Estimates, from a fitted model

For each compound: ML-estimated Debye temperature [K]; ML-estimated bulk modulus [GPa]; ML-estimated Young modulus [GPa]
LuPdSb₃: 203, 86, 85
CeAlNi₄: 371, 141, 168
Cr2.95In0.05Te4: 203, 43.4, 67
NaAs₂Ru₂: 265, 70, 95
GeMo₅As₂: 411, 221, 266
Fe₀.₂Ag₀.₈: 220, 101, 90
CsAgN2: 154, 20.3, 25.5
V3CrMn6: 451, 136, 195
ZrNbTaN3: 595, 294, 441
Co₀.₀₂Ir₀.₉₈B₁.₉₇: 430, 309, 300
NdFeC: 320, 118, 124
Pt₀.₉₂Pd₀.₀₈S: 235, 130, 92
Eu₂AlNi₉: 341, 131, 153
Ga3MoPt2: 262, 179, 163
TlB₂Sb₅Se₈S₃: 154, 21.6, 25.2
InSe2I: 147, 20.8, 26.7
Ga2Pr5Ru3: 190, 77, 67
Yb2Hf2O7: 449, 187, 253
TiSb₂Sn: 256, 67, 101
Fe₁.₆Ni₁.₄P: 418, 182, 199
LuOs₄Sb₁₂: 264, 113, 144
Mo3Re2Sn3: 300, 186, 220
Mo5P1.63B1.37: 476, 277, 336
Ir₆W₆C: 354, 386, 440